Learned estimates of DFT results (not calculations)

Fe–Ta–P metallic glass (76 at.% Fe, 3 at.% Ta and 21 at.% P) | ML-r2SCAN (remark: a learned potential made the glass) | E_form -0.13 eV atom⁻¹
amorphous Si62Sr18Al14B6 oxide | ML-r²SCAN+rVV10 (remark: a learned potential made the glass) | E_form -3.07 eV atom⁻¹
amorphous Mg60Ga40 oxide | ML-r²SCAN+rVV10 (remark: a learned potential made the glass) | E_form -2.49 eV atom⁻¹
In–Ge–As metallic glass (70 at.% In, 12 at.% Ge and 18 at.% As) | ML-r²SCAN+rVV10 (remark: a learned potential made the glass) | E_form 0.00 eV atom⁻¹
Co–Zr–B metallic glass (74 at.% Co, 18 at.% Zr and 8 at.% B) | ML-r2SCAN (remark: a learned potential made the glass) | E_form -0.04 eV atom⁻¹
Fe–Ni–Ta metallic glass (78 at.% Fe, 11 at.% Ni and 11 at.% Ta) | ML-r2SCAN (remark: a learned potential made the glass) | E_form 0.11 eV atom⁻¹
a-Ga–Ge–Se (14 at.% Ga, 31 at.% Ge and 55 at.% Se) | ML-r²SCAN+rVV10 (remark: a learned potential made the glass) | E_form -0.29 eV atom⁻¹
amorphous Hf45Si40La15 oxynitride with 18% N | ML-r²SCAN+rVV10 (remark: a learned potential made the glass) | E_form -3.06 eV atom⁻¹
a-Al0.46Zr0.38Y0.16Ox | ML-r²SCAN+rVV10 (remark: a learned potential made the glass) | E_form -3.52 eV atom⁻¹
amorphous In32Se52Sn16 | ML-r²SCAN+rVV10 (remark: a learned potential made the glass) | E_form -0.48 eV atom⁻¹
a-Zr0.72Y0.28Ox | ML-r²SCAN+rVV10 (remark: a learned potential made the glass) | E_form -3.73 eV atom⁻¹
amorphous Ga9Ge15Sn76 | ML-r²SCAN+rVV10 (remark: a learned potential made the glass) | E_form 0.17 eV atom⁻¹
a-Zr–Si–C–H (5 at.% Zr, 43 at.% Si, 27 at.% C and 25 at.% H, 2.369 g/cc) | ML-r²SCAN+rVV10 (remark: a learned potential made the glass) | E_form 0.04 eV atom⁻¹
amorphous Ta53Zr41Nb6 oxide | ML-r²SCAN+rVV10 (remark: a learned potential made the glass) | E_form -3.26 eV atom⁻¹
Cu–Co–Ge metallic glass (67 at.% Cu, 21 at.% Co and 12 at.% Ge) | ML-r2SCAN (remark: a learned potential made the glass) | E_form 0.13 eV atom⁻¹
a-Ga–Ge–Sb–Te (17 at.% Ga, 33 at.% Ge, 19 at.% Sb and 31 at.% Te) | ML-r²SCAN+rVV10 (remark: a learned potential made the glass) | E_form 0.00 eV atom⁻¹